A fitted model's guesses for known or invented materials (not first-principles results).

Formula  Symmetry  System  Functional  Remark  Result
SrMoO4  I41/a  -  ML-DFT (r2SCAN)  -  isotopically pure average lattice thermal conductivity at 300 K (r2SCAN, BTE) 3.6 W m⁻¹ K⁻¹
SiO2 (001) (P4_12_12) on top of cubic BaSnO3 (110)  -  -  ML-r2SCAN+rVV10 with HSE06 band edges  -  band offset VBM(SiO2) − VBM(BaSnO3) -1.33 eV
LaRh2B2  I4/mmm  -  ML-DFT (r2SCAN)  -  mean linear CTE at 300 K 7.7 ppm/°C
a-La2O3–HfO2–TiO2 (32.5 mol% La2O3, 53 mol% HfO2, 14.6 mol% TiO2)  -  -  ML-r2SCAN+rVV10  a learned potential made the glass  dens. 7.21 g/cc
hexagonal Ta2AlC (0001) on top of tetragonal Si3Ge (110) [diamond structure (100)]  -  -  ML-r2SCAN+rVV10 with HSE06 band edges  this method failed a lab check  electron barrier height 0.33 eV
yttrium(III) fluoride (YF3)  Pnma  La_Y  ML-hybrid DFT (HSE06)  further charges may be stable  E(0/-) - E_VBM 8.89 eV
Al42Co27Nb19B12 metallic glass (at.%)  -  -  ML-DFT (r2SCAN)  a learned potential made the glass  dens. 5.85 g/cc
a-Si0.62Mg0.38O1.5N0.08  -  -  ML-DFT (r2SCAN)  a learned potential made the glass  ΔEf -2.81 eV atom⁻¹
Mg3In2P4  C2/c  In_Mg  ML-hybrid DFT (HSE06)  further charges may be stable  E(+/0) - E_VBM 1.51 eV
CuAgRu2Cl6F6  R-3  -  ML-DFT (r2SCAN)  without LO-TO splitting  highest phonon wavenumber at q = 0 (without LO–TO splitting) 525 cm⁻¹
BN  P63/mmc  S on N's site  ML-DFT (r2SCAN)  further charges may be stable  E(+/0) - E_VBM 4.03 eV
Ta  Im-3m  dilute Mg solute  ML-DFT (r2SCAN)  -  heat of solution ΔH_sol from the pure element 1.17 eV
Ni (001)/CaTiO3 (001) stack  -  -  ML-r2SCAN+rVV10  this method failed a lab check  reversible work per unit area to separate the interface into two free surfaces 1.58 J m-2
tetragonal Pr2MoO6(112) slab  I4_1/acd  -  ML-DFT (r2SCAN)  4f levels left out  valence band maximum below the vacuum level 6.13 eV
Ba0.5Pb0.5TiO3/BaZr0.25Ti0.75O3 heterostructure, pseudomorphic on SrTiO3(001)  -  -  an ML model of a dielectric-dependent hybrid+SOC  this method failed a lab check  band offset VBM(Ba0.5Pb0.5TiO3) − VBM(BaZr0.25Ti0.75O3) 1.06 eV
AlCr4O12  R3c  -  ML-r2SCAN+U  -  average electron effective mass 12.4 m_e